Estimated by a model fitted to DFT

Q: What does surrogate HSE06 give for a nearest-neighbor pair of a N interstitial and the O vacancy in m-HfO2 (remark: shallow levels aren't counted)?
A: The ε(+4/+3) − E_V is 1.29 eV.

Q: What does ML-predicted HSE06 give for the Y_Al-Zr_Al complex in sapphire (Al2O3)?
A: The Fermi-level-dependent binding energy at mid-gap is 0.19 eV.

Task: estimate the surrogate r2SCAN result for S(i)^0 in CaF2 in Fm-3m (fluorite-type).
Answer: migration enthalpy 0.64 eV

Task: estimate the estimated HSE06 result for Na replacing a Ga atom next to Y in place of one Ga atom in hexagonal GaN.
Answer: charge-neutral pair binding energy 0.17 eV

Task: estimate the ML-estimated HSE06 result for one Zn atom in place of a host Mg atom paired with Ni substituting for Mg at nearest-neighbour distance in rock-salt MgO (remark: shallow levels aren't counted).
Answer: E(0/-1) − E_VBM 5.23 eV

Q: What does surrogate HSE06 give for a single Ni interstitial adjacent to Cr at an interstitial site in bulk 2H-WSe2?
A: The fixed-charge binding energy for Cr_i(-1) + Ni_i(0) → Cr_i–Ni_i(-1) is 0.36 eV.

Q: What does ML-estimated HSE06 give for the Al_Si-Mn_Si pair in 4H-SiC?
A: The binding energy (positive if they attract) (Fermi level at the valence band's top) is 0.37 eV.

Task: estimate the ML-predicted r2SCAN result for Fe in interstitial configuration in charge state 0 in bixbyite Sc2O3.
Answer: migration barrier 0.73 eV

Task: estimate the estimated HSE06 result for a complex of yttrium in place of one zirconium atom and an extra, interstitial iron atom in Hf0.5Zr0.5O2 in hafnia's polar orthorhombic form, with Hf and Zr in alternate (001) planes (remark: shallow levels aren't counted).
Answer: +3/+2 charge-state transition energy above the VBM 1.12 eV

Task: estimate the ML-estimated HSE06 result for one Mn atom in place of a host Si atom and the Zr-on-Ge substitution on neighbouring sites in zinc-blende SiGe in F-43m (an ordered alloy) (remark: shallow levels aren't counted).
Answer: 0/-1 level relative to the VBM 0.63 eV

Q: What does ML-estimated HSE06 give for a single F interstitial with an extra O atom between lattice sites as its nearest neighbour in baddeleyite (ZrO2)?
A: The neutral-state association energy is 0.46 eV.

Q: What does ML-predicted HSE06 give for As substituting for O in the first coordination shell of an empty In lattice site in bixbyite In2O3 (remark: shallow levels aren't counted)?
A: The transition level for +2/+1 relative to the VBM is 2.2 eV.